Approximate values: calculated results with some random noise added.

Method: approximate hybrid DFT (HSE06); property: top of the highest hop in which the guest moves; structure: vacancy-assisted diffusion of substitutional S on N sites in zincblende BN (F$\bar{4}$3m, q = +2); value: 5.4 eV.
With approximate DFT (r2SCAN), the top of the highest hop in which the guest moves for vacancy-assisted diffusion of substitutional N on O sites in monoclinic ZrO$_2$ (P2$_1$/c, q = +1) is about 2.4 eV.
Within the approximate DFT (r2SCAN) approximation, the top of the highest hop in which the guest moves for vacancy-assisted diffusion of substitutional Hf on Ga sites in zincblende GaP (F$\bar{4}$3m, q = -2) takes the value 0.35 eV.
The top of the highest hop in which the guest moves that approximate DFT (r2SCAN) assigns to vacancy-assisted diffusion of substitutional Cl on O sites in wurtzite BeO (P6$_3$mc, q = +3) (remark: The guest and the vacancy have formal charges of one sign, so they may repel, and be kept together only by the definition) is about 1.4 eV.
In this work, the top of the highest hop in which the guest moves for vacancy-assisted diffusion of substitutional As on Si sites in diamond-cubic Si (Fd$\bar{3}$m, q = 0, unpaired electrons: 1) at the approximate hybrid DFT (HSE06) level is about 1.2 eV.
